KTa0.25Sb0.75O3/LaAl0.75Y0.25O3 on NaSbO3(001); an ML model of a dielectric-dependent hybrid+SOC (remark: this method failed a lab check); CBO (LaAl0.75Y0.25O3 − KTa0.25Sb0.75O3): 3.11 eV
NaSbO3/LaAlO3 heterostructure, coherently strained to (001)-oriented KTa0.75Nb0.25O3; an ML model of a dielectric-dependent hybrid+SOC (remark: this method failed a lab check); CBO (LaAlO3 − NaSbO3): 3.00 eV
Ba0.5Sr0.5Zr0.75Hf0.25O3/Ba0.5Ca0.5Zr0.75Ge0.25O3 heterostructure, coherently strained to (001)-oriented PrLuO3; an ML model of a dielectric-dependent hybrid+SOC (remark: this method failed a lab check); CBO (Ba0.5Ca0.5Zr0.75Ge0.25O3 − Ba0.5Sr0.5Zr0.75Hf0.25O3): 0.06 eV
LaLu0.5Al0.5O3/PbSnO3 heterostructure, coherently strained to (001)-oriented Ba0.5Pb0.5HfO3; an ML model of a dielectric-dependent hybrid+SOC (remark: this method failed a lab check); CBO (PbSnO3 − LaAl0.5Lu0.5O3): -3.05 eV